These calculated values have been blurred a little, so none is exact

monoclinic hafnium oxide [P2_1/c], defect pair of a substitutional magnesium impurity at the hafnium site and a substitutional tantalum impurity at the hafnium site / approximate HSE06 / binding energy (energy cost of separating the pair) for Mg_Hf[-2] + Ta_Hf[-1] ⇌ (Mg_Hf–Ta_Hf)[-3]: -0.59 eV
sapphire (alumina), defect pair of a substitutional zirconium impurity at the aluminum site and hydrogen at an interstitial site / approximate HSE06 / binding energy (energy cost of separating the pair) for neutral defects: 3.95 eV